Estimated by a model fitted to DFT

Q: What does ML-estimated HSE06 give for oxygen replacing a nitrogen atom beside molybdenum in place of one gallium atom in α-GaN (remark: shallow levels aren't counted)?
A: The +2/+1 ionization level above the VBM is 1.72 eV.

Task: estimate the surrogate HSE06 result for a single La atom replacing Hf next to Lu at a site normally held by Zr in HfZrO4 [Pc] (an ordered alloy) (remark: shallow levels aren't counted).
Answer: +1/0 level, VBM-referenced 0.69 eV

Q: What does estimated HSE06 give for Zn on the La site next to the La vacancy in hexagonal La2O3 (remark: shallow levels aren't counted)?
A: The -1/-2 level relative to the VBM is 1.24 eV.

Task: estimate the estimated HSE06 result for Ti replacing an Al atom beside a Sn atom occupying an Al site in wurtzite AlN (remark: shallow levels aren't counted).
Answer: transition level above valence band (+1/0) 4.14 eV

Task: estimate the estimated HSE06 result for the Hf_Zr-Cl_i pair in monoclinic ZrO2 [P21/c] (remark: shallow levels aren't counted).
Answer: location of ε(+2/+1) above the valence band edge 0.51 eV

Task: estimate the ML-predicted HSE06 result for a nearest-neighbor pair of a Ni atom at an interstitial site and a Mn_i interstitial in silicon (remark: shallow levels aren't counted).
Answer: position of the +2/+1 level above the VBM 0.3 eV

Q: What does estimated HSE06 give for In on Ge's site next to interstitial Be in germanium (remark: shallow levels aren't counted)?
A: The +1/-1 level relative to the VBM is 0.69 eV.

Q: What does ML-HSE06 give for the nearest-neighbour configuration of C at a site normally held by Si and a single Fe interstitial in β-Si3N4 [P63/m] (remark: shallow levels aren't counted)?
A: The transition level above valence band (+1/0) is 2.64 eV.

Q: What does surrogate HSE06 give for Se substituting for O adjacent to interstitial Co in ferroelectric orthorhombic HfO2 (remark: shallow levels aren't counted)?
A: The ε(+1/0) − E_V is 4.37 eV.

Task: estimate the surrogate HSE06 result for N substituting for C next to an extra, interstitial Cu atom in 3C-SiC (remark: shallow levels aren't counted).
Answer: position of the +2/0 level above the VBM 1.5 eV

Q: What does ML-estimated HSE06 give for Cl on O's site next to interstitial Li in sapphire (Al2O3) (remark: shallow levels aren't counted)?
A: The transition level above valence band (+2/0) is 6.92 eV.

Q: What does ML-predicted HSE06 give for Mg on Al's site next to a vacancy of Al in zinc-blende AlAs (remark: shallow levels aren't counted)?
A: The -3/-4 level, VBM-referenced is 1.96 eV.

Q: What does ML-predicted HSE06 give for Te on O's site next to interstitial Fe in rock-salt MgO (remark: shallow levels aren't counted)?
A: The +2/+1 thermodynamic level (from VBM) is 2.94 eV.

Q: What does ML-predicted HSE06 give for Cl on C's site next to Co on C's site in C [Fd-3m] (remark: shallow levels aren't counted)?
A: The 0/-1 thermodynamic level (from VBM) is 4.13 eV.

Task: estimate the ML-HSE06 result for a complex of an extra, interstitial Cu atom and a Li atom at an interstitial site in orthorhombic Si2N2O (remark: shallow levels aren't counted).
Answer: 0/-2 ionization level above the VBM 6.04 eV

Task: estimate the surrogate HSE06 result for tin replacing a lanthanum atom beside carbon on the oxygen site in rhombohedral perovskite LaAlO3 (remark: shallow levels aren't counted).
Answer: +5/+3 level, VBM-referenced 2.21 eV

Q: What does ML-HSE06 give for carbon on the nitrogen site paired with a copper interstitial in bulk hexagonal BN (remark: shallow levels aren't counted)?
A: The transition level above valence band (+1/0) is 1.95 eV.

Q: What does surrogate HSE06 give for As on Ga's site next to Cd on Ga's site in zinc-blende GaAs (remark: shallow levels aren't counted)?
A: The +1/0 level relative to the VBM is 0.77 eV.

Task: estimate the surrogate HSE06 result for the W_Ga-F_i complex in crystalline InGaZnO4, with Ga and Zn ordered in rows (remark: shallow levels aren't counted).
Answer: ε(+2/+1) referenced to the valence band edge 2.31 eV

Task: estimate the estimated HSE06 result for substitutional Li on the Si site and the Co_Si substitutional defect on neighbouring sites in zinc-blende SiGe (an ordered alloy) (remark: shallow levels aren't counted).
Answer: ε(-1/-2) − E_V 0.6 eV

Task: estimate the surrogate HSE06 result for a complex of the Zr_Ge substitutional defect and Cl at an interstitial site at nearest-neighbour separation in α-quartz GeO2 [P3121] (remark: shallow levels aren't counted).
Answer: ε(+1/0) − E_V 3.33 eV

Task: estimate the surrogate HSE06 result for the nearest-neighbour pair of a single Ta atom replacing In and substitutional Si on the O site in bixbyite In2O3 [Ia-3] (remark: shallow levels aren't counted).
Answer: transition level above valence band (+6/+4) 1.29 eV

Task: estimate the ML-estimated HSE06 result for the Sc_Hf-V_Hf complex in hafnon, HfSiO4 (remark: shallow levels aren't counted).
Answer: transition level above valence band (-3/-5) 2.53 eV

Q: What does surrogate HSE06 give for Mn on Ga's site next to Zr on Ga's site in monoclinic Ga2O3 (remark: shallow levels aren't counted)?
A: The transition level for +1/0 relative to the VBM is 2.35 eV.